Estimates, from a fitted model

# ML-estimated thermal conductivity κ [W/(m K)]; ML-estimated coefficient of linear thermal expansion [10⁻⁶/K]; ML-estimated enthalpy of formation [eV/atom]
SnS0.34Se0.66 (Pnma, orthorhombic) is 1.1 15 -0.48
Ag2PdSe2 is 0.44 16 -0.21
IrC4O4 is 5.9 16 -0.68
Eu3Ga2As4 is 2.1 13 -1.1
CuCo0.59Sn1.41S4 is 1.0 12 -0.54
Al3PdTb is 26 12 -0.75
Ca3HoO6Rh (R-3c, rhombohedral) is 2.0 12 -2.9
AgHoOSe is 1.6 14 -2.1
Ag2HNa3S5Sb2 is 0.46 23 -0.57
Cu0.88Ag0.1InTe1.89S0.11 is 1.9 9 -0.34
F6MgTi is 5.4 4.2 -3.7
F5H6HfNO (P2_1/c, monoclinic) is 1.2 23 -2.0
K5Mo4O16Y is 1.6 25 -2.4
AlF15Na2Ta2 is 1.5 15 -3.5
Hf1.12Cu0.0588Sb0.9Ir0.9212 (F-43m, cubic) is 4.4 6.8 -0.9
BaCl9IPb2 is 0.38 27 -1.3